# Properties predicted by machine learning for real and hypothetical materials

[ML-r²SCAN] (011) SrLaSiO3N surface (#19): VBM depth below vacuum = 4.03 eV
[ML-GGA-PBEsol] (100) Ti2WO7 surface (#11): VBM depth below vacuum = 8.20 eV
[ML-r²SCAN+rVV10] (001) RbMg2Cd2P3 surface (#47): VBM depth below vacuum = 2.16 eV
[ML-r²SCAN+rVV10] In2Ga7Te9 (C2/m), (110) surface: VBM depth below vacuum = 5.11 eV
[ML-r²SCAN+U] (10-10) KScMo3O8 surface (#186): VBM depth below vacuum = 4.44 eV
[ML-r²SCAN] (101) In4LaN5 surface (#4): VBM depth below vacuum = 4.39 eV
[ML-r²SCAN+rVV10] (11-20) Tl4MgBr6 surface (#167): VBM depth below vacuum = 6.03 eV
[ML-r²SCAN] (111) CuZn2IrO6 surface (#14): VBM depth below vacuum = 6.15 eV
[ML-r²SCAN+rVV10] (110) ZnTe surface (#216): VBM depth below vacuum = 5.39 eV
[ML-r²SCAN] (101) La4ScGaO9 surface (#140): VBM depth below vacuum = 5.46 eV
[ML-r²SCAN+rVV10] (001) Ca2SeS surface (#59): VBM depth below vacuum = 5.04 eV
[ML-r²SCAN] (001) Li2MgTa2Cr2O8 surface (#10): VBM depth below vacuum = 2.52 eV
[ML-r²SCAN] (211) BaSn2O5 surface (#55): VBM depth below vacuum = 5.77 eV
[ML-r²SCAN+rVV10] (100) CsRbAs2S4 surface (#5): VBM depth below vacuum = 4.91 eV
[ML-r²SCAN+rVV10] (221) K3Ir2H9 surface (#36): VBM depth below vacuum = 3.80 eV
[ML-r²SCAN] (110) RbNaP2O6 surface (#15): VBM depth below vacuum = 6.45 eV
[ML-r²SCAN] ZnSn(BO3)2 (R-3), (21-31) surface: VBM depth below vacuum = 7.22 eV
[ML-r²SCAN+U] FrFe2Cl7 (C2/m), (11-3) surface: VBM depth below vacuum = 7.58 eV
[ML-r²SCAN+rVV10] CsCuS (Cmcm), (110) surface: VBM depth below vacuum = 2.40 eV
[ML-r²SCAN] (110) orthorhombic Cu3AsS4 surface: VBM depth below vacuum = 5.01 eV
[ML-r²SCAN] (001) Co5SbO8 surface (#15): VBM depth below vacuum = 5.00 eV
[ML-r²SCAN+U] (100) Cu2MgCl6 surface (#12): VBM depth below vacuum = 7.43 eV
[ML-r²SCAN+rVV10] Ba2AgAsS (Pnma), (001) surface: VBM depth below vacuum = 2.77 eV
[ML-r²SCAN+U+rVV10] AlFe2O4 (C2/c), (111) surface: VBM depth below vacuum = 4.82 eV